# Estimates from a network trained on simulations for materials that may not exist

ML-r2SCAN + spin-orbit coupling run on BaS2O6F2 (P-1) finished: r2SCAN+SOC band gap = 6.67 eV
ML-r2SCAN + spin-orbit coupling run on Ge12Sb3H22WO2 (P3) finished: r2SCAN+SOC band gap = 0.72 eV
ML-r2SCAN + spin-orbit coupling run on strontium silver fluoride SrAg2F6 (Cm) finished: r2SCAN+SOC band gap = 1.08 eV
ML-r2SCAN + spin-orbit coupling run on Ag2HgSiSe4 (Pc) finished: r2SCAN+SOC band gap = 0.70 eV
ML-r2SCAN + spin-orbit coupling run on CaMgZn2As2F2 (C2/c) finished: r2SCAN+SOC band gap = 1.30 eV
ML-r2SCAN + spin-orbit coupling run on Mg3Ba2Sb2O2 (I4/mmm) finished: r2SCAN+SOC band gap = 0.70 eV
ML-r2SCAN + spin-orbit coupling run on Tl4GeSb2Se (I-42m) finished: r2SCAN+SOC band gap = 0.00 eV
ML-r2SCAN + spin-orbit coupling run on potassium lutetium tungsten oxide KLuW2O8 (P-3m1) finished: r2SCAN+SOC band gap = 5.06 eV
ML-r2SCAN + spin-orbit coupling run on Ta3Sr3Rb4Cs2N3O9 (P21/c) finished: r2SCAN+SOC band gap = 2.88 eV
ML-r2SCAN + spin-orbit coupling run on KNb3O6(TeO3)2 (Pbcm) finished: r2SCAN+SOC band gap = 2.98 eV
ML-r2SCAN + spin-orbit coupling run on Cd7Dy3Rb6Br6Cl17 (P1) (remark: 4f levels left out) finished: r2SCAN+SOC band gap = 1.31 eV
ML-r2SCAN + spin-orbit coupling run on B18H16 (P21/c) finished: r2SCAN+SOC band gap = 5.16 eV